Surrogate-model predictions

ordered Hf$_{0.5}$Zr$_{0.5}$O$_{2}$ in Pc, monoclinic, defect pair of Y at the Hf position and interstitial Cu, chemically ordered alloy by ML-HSE => binding energy (positive if they attract) (Y_Hf(-1) + Cu_i(+1) → Y_Hf–Cu_i(0)) 0.27 eV
rutile GeO$_{2}$ in P4$_{2}$/mnm, tetragonal, defect pair of interstitial Li and a native O interstitial by estimated HSE (remark: shallow levels aren't counted) => transition level above valence band (+1/-1) 2.46 eV